Machine-learning estimates, not calculations

With surrogate HSE06 hybrid DFT, we obtain for the Na–As complex (Na<sub>i</sub>–As<sub>Si</sub>) in c-Si (remark: shallow levels aren't counted) a (0/+2) thermodynamic transition level above the valence band edge of 0.87 eV.
With ML-estimated HSE06 hybrid DFT, we obtain for the Na–Ti complex (Na<sub>i</sub>–Ti<sub>Hf</sub>) in monoclinic HfO<sub>2</sub> (remark: shallow levels aren't counted) a (0/+1) thermodynamic transition level above the valence band edge of 3.37 eV.
Calculations on the Li–Sb complex (Li<sub>i</sub>–Sb<sub>Si</sub>) in 4H-SiC (space group #186) with ML-predicted HSE06 hybrid DFT (remark: shallow levels aren't counted) yield a (0/+2) thermodynamic transition level above the valence band edge of 2.42 eV.
Calculations on Ag on Hf's site next to Ag on Hf's site in HfZrO4 (space group Pc) (an ordered alloy) with surrogate HSE06 hybrid DFT (remark: shallow levels aren't counted) yield a (-3/-2) thermodynamic transition level above the valence band edge of 1.69 eV.